Formula & Method & Remark & Work of separation [J/m²] \\
\hline
CrSi2-type NbGe$_2$(0001) grown on B3 BeTe(110) & ML-r2SCAN+rVV10 & this method failed a lab check & 0.88 \\
R-3m KPrS2(10-11) on Pnma LaYO3(001) & ML-r2SCAN+rVV10 & this method failed a lab check & 0.85 \\
Fm-3m Mg2Si(111) on P-6m2 TaN(10-11) & ML-r2SCAN+rVV10 & this method failed a lab check & 2.60 \\
C2/c CaAl4O7(110) on F-43m SiC(110) & ML-r2SCAN+rVV10 & this method failed a lab check & 2.31 \\
hexagonal ZnO(11$\bar{2}$0) grown on cubic BaSnO$_3$(100) & ML-r2SCAN+rVV10 & this method failed a lab check & 2.23 \\
P42/mnm CrO2(110) on F-43m SiGe(110) & ML-r2SCAN+rVV10 & this method failed a lab check & 2.81 \\
Ia-3d Y3Al5O12(110) on R-3m Bi3Se4(0001) & ML-r2SCAN+rVV10 & this method failed a lab check & 0.73 \\
orthorhombic Zr$_3$AlN(001) grown on tetragonal AlGaAs$_2$(001) [zincblende (100)] & ML-r2SCAN+rVV10 & this method failed a lab check & 2.11 \\